Values estimated by a neural network for materials that may not exist (not first-principles results).

(101) Y3Ga2 surface [P4/mbm, tetragonal] by ML-r2SCAN → electron work function 3.27 eV
RhBi3 [Pnma], (010) surface by ML-r²SCAN+rVV10 → electron work function 3.94 eV
(112) La2Ni4CuSb3 surface [P-4m2, tetragonal] by ML-r²SCAN+rVV10 → electron work function 3.82 eV
(110) YRhIn4Ga surface [P4/mmm, tetragonal] by ML-PBEsol → electron work function 4.03 eV
(20-1) PrN2 surface [C2/c, monoclinic] by ML-r2SCAN → electron work function 2.56 eV
(110) Ti2OsAl surface [Fm-3m, cubic] by ML-r2SCAN → electron work function 4.42 eV
BiAs7Os6Ru2 [P4/mbm], (310) surface by ML-r2SCAN → electron work function 4.71 eV
(010) Y3SiSe2 surface [Immm, orthorhombic] by ML-r²SCAN+rVV10 → electron work function 3.00 eV
Ta2CN [P4/mmm], (110) surface by ML-r2SCAN → electron work function 3.29 eV
Na2NiIrN2 [P42/mnm], (101) surface by ML-PBEsol → electron work function 2.70 eV
(31-1) Ti6C2O surface [C2/m, monoclinic] by ML-r2SCAN → electron work function 3.67 eV
(112) Ba8PdAs2 surface [C2/m, monoclinic] by ML-r2SCAN → electron work function 2.31 eV
(110) CuZn4S5 surface [P42/mcm, tetragonal] by ML-r²SCAN+rVV10 → electron work function 5.89 eV
(111) AgIn5Se8 surface [F-43m, cubic] by ML-r2SCAN → electron work function 5.33 eV
(012) VIrSi surface [Pnma, orthorhombic] by ML-r²SCAN+rVV10 → electron work function 4.56 eV
Y3Bi2 [P-3m1], (0001) surface by ML-r2SCAN → electron work function 2.77 eV